# Neural-network predictions for real and hypothetical materials

[ML-r2SCAN] BaSr₆Ga₂Cu₅Pd (I4/mcm): bulk modulus B_0 = 33 GPa
[ML-r2SCAN] TaB₂ on a CdS(000-1) substrate: interfacial energy = 0.4 J m-2
[ML-r²SCAN+rVV10 with HSE06 band edges] Sr₃In₂P₄ (Pnnm), Si_P, in the growth that favours it most (remark: further charges may be stable): formation energy with the Fermi level at midgap = 1.5 eV
[ML-r²SCAN+U] Lu₃AlO₆ (Cmc2₁): modulus of rigidity = 78 GPa
[ML-RPBE] MgO2 (Pa-3), (201) surface: energy of adsorption of OOH (GGA-RPBE) = 4.0 eV
[ML-r²SCAN+rVV10] double-layer TaSe₄I (remark: this method failed a lab check): work of adhesion = 0.27 J m-2
[ML-r²SCAN+rVV10] glassy As₂₃Hf₅₆Si₂₁ (remark: a learned potential made the glass): formation energy = -0.7 eV/atom
[ML-r²SCAN+rVV10 with HSE06 band edges] Ba₂MgWO₆(100) (Fm-3m) on a CuGaS₂(101) (I-42d) substrate: hole barrier from Ba₂MgWO₆ into CuGaS₂ = -1.8 eV
[ML-r²SCAN with HSE06 band edges] LiVCl₆ (R-3), Vac_Cl (remark: further charges may be stable): (1+/0) level relative to the valence band maximum = 1.2 eV
[ML-HSE06] Li₂MgThTe₃Se (Pc): predicted VBM–CBM gap = 2.1 eV
[ML-r2SCAN] BaCr–a-Al₂O₃ interface, interfacial oxygen 7 nm⁻² (remark: a learned potential made the glass): unrelaxed interfacial separation energy per unit area = 2.1 J m-2
[ML-r²SCAN+rVV10 with HSE06 band edges] monolayer GeS on In(001) (remark: this method failed a lab check): electron injection barrier = 0.8 eV
[ML-r2SCAN] glassy Cu₇₆N₂₄ (remark: a learned potential made the glass; the modulus is about 15% above a fully relaxed glass's): Young's modulus = 66 GPa
[ML-HSE06 with spin–orbit coupling] In₀.₅Ga₀.₅As/Hg₀.₁₈₇₅Cd₀.₈₁₂₅Se heterojunction (substrate: InP(001)) (remark: this method failed a lab check): hole barrier from In₀.₅Ga₀.₅As into Hg₀.₁₈₇₅Cd₀.₈₁₂₅Se = 0.5 eV
[ML-r²SCAN+rVV10] LiBiCl₄ (I4₁/a): bulk modulus B_0 = 33 GPa
[ML-r²SCAN with HSE06 band edges] YS on β-Ga2O3(100) (remark: this method failed a lab check): electron injection barrier = 0.1 eV
[ML-r²SCAN+rVV10] Ag3BiSb2Te3Se4 (P213): modulus of rigidity = 13 GPa
[ML-r²SCAN, from the Fermi surface] Sc₄Tc₆Ge (Fm-3m): ⟨ħω_p⟩ = 3.2 eV
[ML-r2SCAN] TaCr (Pm-3m), (100) surface: workfunction = 3.8 eV
[ML-r²SCAN+rVV10] Ba2AuAt (R-3m): formation energy from the elements = -1.1 eV/atom
[ML-r²SCAN with HSE06's shift] glassy Mg₀.₇₄Ge₀.₂₆O₁.₂₆ (remark: a learned potential made the glass; this method failed a lab check): predicted Tauc band gap = 4.2 eV
[ML-r²SCAN with HSE06 band edges] Ba₃W₂O₉ (R-3c), S_O, in the growth that favours it most (remark: further charges may be stable): formation energy with the Fermi level at midgap = 1.6 eV
[ML-r²SCAN+rVV10] Tl₂CaUTe₄(111) surface (P2/m): surface energy = 0.4 J m-2
[ML-r2SCAN] Nb₁₅SnN₈ (Cm): bulk modulus B_0 = 253 GPa